Machine-learning estimates, not calculations

According to surrogate r2SCAN+rVV10, Fm-3m HoTe(100) on I-4 ZnAl2Te4(100) (remark: this method failed a lab check: work of separation) has an ideal work of separation of 0.5 J m⁻². According to surrogate r2SCAN+rVV10, Fm-3m Li2S(111) with a Fd-3m HfW2(111) overlayer (remark: this method failed a lab check: work of separation) has an ideal work of separation of 1.2 J m⁻². According to surrogate r2SCAN+rVV10, I-42d AgInTe2(001) with a R-3 La4Ti3O12(0001) overlayer has an ideal work of separation of 0.4 J m⁻². According to surrogate r2SCAN+rVV10, I-42d AgInTe2(110) on P42/mnm ZnF2(100) has an ideal work of separation of 0.5 J m⁻². According to surrogate r2SCAN+rVV10, Fm-3m MgO(100) with a Cmcm ZrSi2(021) overlayer (remark: this method failed a lab check: work of separation) has an ideal work of separation of 0.7 J m⁻². According to surrogate r2SCAN+rVV10, P6/mmm YCo5(10-10) with a Fm-3m Pt(100) overlayer has an ideal work of separation of 4.4 J m⁻². According to surrogate r2SCAN+rVV10, Pm-3m TiIr3(100) on R-3m KLuS2(10-11) (remark: this method failed a lab check: work of separation) has an ideal work of separation of 1.4 J m⁻². At the surrogate r2SCAN+rVV10 level, Cmc21 BaMgF4(010) with a Pnma Cr3C2(101) overlayer (remark: this method failed a lab check: work of separation) shows an ideal work of separation of 0.8 J m⁻². At the surrogate r2SCAN+rVV10 level, P-31m Ta2N(10-10) on Pnma Sr2Sn(100) (remark: this method failed a lab check: work of separation) shows an ideal work of separation of 1.9 J m⁻². At the surrogate r2SCAN+rVV10 level, Cmcm ZrSi2(001) with a P63/mmc AuSn(0001) overlayer shows an ideal work of separation of 2.1 J m⁻². At the surrogate r2SCAN+rVV10 level, Fm-3m HfO2(111) with a Fm-3m SrS(100) overlayer shows an ideal work of separation of 0.6 J m⁻². According to surrogate r2SCAN+rVV10, P63/mmc LiO(10-12) with a F-43m InSb(100) overlayer has an ideal work of separation of 1.3 J m⁻².